La4Ag2Bi in R-3m
functional: ML-DFT (r2SCAN)
lowest principal unscreened plasma frequency: 1.95 eV

SrPd2(110) (Fd-3m)/SiO2(001) (I-42d) interface
functional: ML-r2SCAN+rVV10 with HSE06 band edges
remark: this method failed a lab check
p-type Schottky barrier: 5.30 eV

PdGaAu in Pnma
functional: ML-DFT (r2SCAN)
density: 13.0 g cm⁻³

LiSr2Ni16 in R3m
functional: ML-DFT (r2SCAN)
saturation magnetization: 0.409 T